ML-r2SCAN meta-GGA predicts that paired Ba-on-La and La-on-Ba antisites in MnLa2BaSe5 [I4/mcm, No. 140] (charge: 0) has a formation energy of a pair of neighbouring anti-site defects of 1.1 eV. ML-r2SCAN meta-GGA gives Mg and Ga on each other's sites in MgGaFeTeO [Pmm2] (charge: 0) a formation energy of a pair of neighbouring anti-site defects of 1.2 eV. ML-r2SCAN meta-GGA predicts that paired Cu-on-Ca and Ca-on-Cu antisites in Ca2CuP2O8 [P2_1, No. 4] (charge: 0) has a formation energy of a pair of neighbouring anti-site defects of 1.8 eV. ML-r2SCAN meta-GGA predicts that paired Zr-on-Si and Si-on-Zr antisites in AlGaZrSi [I-4m2, No. 119] (charge: 0) has a formation energy of a pair of neighbouring anti-site defects of 3.0 eV. ML-r2SCAN meta-GGA gives paired Ca-on-Sr and Sr-on-Ca antisites in Zn2Ag2CaSr [P-3m1, No. 164] (charge: 0) a formation energy of a pair of neighbouring anti-site defects of 0.0 eV. ML-r2SCAN meta-GGA gives F and I on each other's sites in I3F [Pm-3n] (charge: 0) a formation energy of a pair of neighbouring anti-site defects of 1.0 eV. ML-r2SCAN meta-GGA gives paired Mn-on-Sn and Sn-on-Mn antisites in SnMn3 [Pm-3n, No. 223] (charge: 0) a formation energy of a pair of neighbouring anti-site defects of 1.3 eV. ML-r2SCAN+rVV10 predicts that paired In-on-Na and Na-on-In antisites in GaInNa2Te4 [I-4, No. 82] (charge: 0) has a formation energy of a pair of neighbouring anti-site defects of 0.8 eV. ML-r2SCAN meta-GGA predicts that paired As-on-Nb and Nb-on-As antisites in Co2Nb2MnZrAs3 [P-43m, No. 215] (charge: 0) has a formation energy of a pair of neighbouring anti-site defects of 2.8 eV. ML-r2SCAN meta-GGA gives Ti and Zn on each other's sites in TiZn8 [C2/m] (charge: 0) a formation energy of a pair of neighbouring anti-site defects of 1.0 eV. ML-r2SCAN meta-GGA gives paired Al-on-Pt and Pt-on-Al antisites in Pt4InAl3 [R3, No. 146] (charge: 0) a formation energy of a pair of neighbouring anti-site defects of 2.1 eV. ML-r2SCAN meta-GGA gives paired Bi-on-S and S-on-Bi antisites in BiHo4S2 [Cmcm, No. 63] (charge: 0) a formation energy of a pair of neighbouring anti-site defects of 1.5 eV.